SiBAsO6 [P21/m]; ML-r2SCAN+rVV10; electron effective mass: 0.73 m0
La2AsH3 [C2/m]; ML-r²SCAN; electron effective mass: 0.55 m0